Estimated by a model fitted to DFT

{"compound": "quartz (SiO2)", "space_group": "P3221", "system": "As substituting for Si adjacent to Hf on the Si sublattice", "method": "ML-predicted HSE06", "neutral binding energy [eV]": 0.35}
{"compound": "HfZrO4", "space_group": "Pc", "system": "Fe on Hf's site next to Ga on Zr's site, an ordered alloy", "method": "ML-predicted HSE06", "binding energy when E_F lies at the conduction band's bottom [eV]": -0.74}
{"compound": "zinc-blende SiGe", "system": "V_Si defect directly beside Cd on the Si sublattice, an ordered alloy", "method": "ML-HSE06", "binding energy when E_F lies at the conduction band's bottom [eV]": -0.34}
{"compound": "MgO", "space_group": "Fm-3m", "system": "complex of F on the O site and a C interstitial", "method": "estimated HSE06", "complex binding energy with E_F at mid-gap [eV]": 0.28}
{"compound": "monoclinic ZrO2", "system": "extra, interstitial hydrogen atom beside indium substituting for zirconium", "method": "ML-estimated HSE06", "complex binding energy for total charge -2 [eV]": -0.08}
{"compound": "zinc-blende GaAs", "space_group": "F-43m", "system": "Cu on the Ga site next to a C atom at an interstitial site", "method": "estimated HSE06", "binding energy of the -1 complex [eV]": 0.94}
{"compound": "wurtzite GaN", "system": "1NN complex of the F-on-N substitution with the N_i defect", "method": "ML-predicted HSE06", "binding energy in the neutral charge state [eV]": 2.71}
{"compound": "cubic InP", "space_group": "F-43m", "system": "Al substituting for In next to a Na atom at an interstitial site", "method": "estimated HSE06", "binding energy in the neutral charge state [eV]": -0.03}
{"compound": "2H-AlN", "system": "Sn in place of one Al atom next to an Y_Al substitution", "method": "ML-estimated HSE06", "binding energy for all-neutral constituents [eV]": 0.18}
{"compound": "β-Ga2O3", "system": "nearest-neighbour pair of an interstitial Li atom and substitutional Nb on the Ga site", "method": "surrogate HSE06", "binding energy (positive if they attract) (Nb_Ga(+2) + Li_i(+1) → Nb_Ga–Li_i(+3)) [eV]": -0.66}
{"compound": "diamond cubic silicon", "space_group": "Fd-3m, #227", "system": "interstitial Cr next to interstitial vanadium", "method": "surrogate HSE06", "E_b (E_F at midgap, isolated defects minus complex) [eV]": 0.62}
{"compound": "monoclinic HfO2", "system": "nearest-neighbor pair of substitutional potassium on the hafnium sublattice and an indium atom occupying a hafnium site", "method": "estimated HSE06", "complex binding energy, In_Hf(-1) + K_Hf(-3) → In_Hf–K_Hf(-4) [eV]": -0.39}
{"compound": "zinc-blende BAs", "system": "complex of interstitial Mn and the Be-on-B substitution at nearest-neighbour separation", "method": "ML-estimated HSE06", "pair binding energy (Be_B(-1) + Mn_i(+1) → Be_B–Mn_i(0)) [eV]": 0.89}
{"compound": "zircon, ZrSiO4", "system": "nearest-neighbor pair of Ti on the Zr site and a Sn_Zr substitution", "method": "ML-estimated HSE06", "pair binding energy (Sn_Zr(0) + Ti_Zr(0) → Sn_Zr–Ti_Zr(0)) [eV]": 0}
{"compound": "InGaZnO4", "space_group": "P2/m", "system": "nearest-neighbour pair of interstitial In and the Y-on-Zn substitution, an ordered alloy", "method": "surrogate HSE06", "energy gain upon Y_Zn(+1) + In_i(+1) + e⁻ → Y_Zn–In_i(+1) [eV]": -0.11}
{"compound": "zinc-blende ZnS", "system": "Ti_Zn substitutional defect paired with Nb occupying one Zn site at nearest-neighbour distance", "method": "ML-HSE06", "binding energy with pair and constituents neutral [eV]": 0.29}